Estimates for ideal, clean interfaces

| formula | method | remark | interfacial work of separation [J m-2] |
|---|---|---|---|
| film of HfN(100) [Fm-3m] on B(01-12) [R-3m] | ML-r2SCAN+rVV10 | this method failed a lab check: work of separation | 3 |
| film of TmTl(111) [Pm-3m] on Ti6O(10-10) [P-31c] | ML-r2SCAN+rVV10 | - | 3 |
| Al(001) bonded to ZnGa2O4(001) | ML-r2SCAN+rVV10 | this method failed a lab check: a work of adhesion's change between two substrates | 1.5 |
| film of RhF3(01-12) [R-3c] on Mg2Sn(111) [Fm-3m] | ML-r2SCAN+rVV10 | - | 2.4 |
| film of Bi(0001) [R-3m] on GeSe(100) [Pnma] | ML-r2SCAN+rVV10 | this method failed a lab check: work of separation | 0.4 |
| Ba(110) on Ti-ended Ti2SC(0001) (211 MAX structure) | ML-r2SCAN+rVV10 | this method has passed no lab check, and failed one on pairs that react | 1.7 |
| film of V3B2(201) [P4/mbm] on BaMgF4(010) [Cmc2_1] | ML-r2SCAN+rVV10 | this method failed a lab check: work of separation | 0.8 |
| Re(0001) bonded to corundum-type Al2O3(11−20) | ML-r2SCAN+rVV10 | this method failed a lab check: a work of adhesion's change between two substrates | 1.6 |
| film of LiCoO2(0001) [R-3m] on CsPbF3(100) [Pm-3m] | ML-r2SCAN+rVV10 | - | 1 |
| film of Na4OI2(001) [I4/mmm] on TaON(11-1) [P2_1/c] | ML-r2SCAN+rVV10 | - | 0.3 |
| film of AlGa3N4(010) [Cm] [wurtzite (11-20)] on Zn2PN3(100) [Cmc2_1] | ML-r2SCAN+rVV10 | - | 3.8 |
| film of LaVO4(001) [P2_1/c] on RbLuO2(10-14) [R-3m] | ML-r2SCAN+rVV10 | - | 0.9 |
| film of YNi2(100) [Fd-3m] on NaBr(110) [Fm-3m] | ML-r2SCAN+rVV10 | this method failed a lab check: work of separation | 0.7 |
| film of Cr3C2(001) [Pnma] on CuInSe2(103) [I-42d] | ML-r2SCAN+rVV10 | this method failed a lab check: work of separation | 2.6 |
| Ca(111) bonded to Ta-ended Ta2N(10−11) | ML-r2SCAN+rVV10 | this method has passed no lab check, and failed one on pairs that react | 2.5 |
| film of YCuS2(100) [Pnma] on CaHBr(001) [P4/nmm] | ML-r2SCAN+rVV10 | - | 0.3 |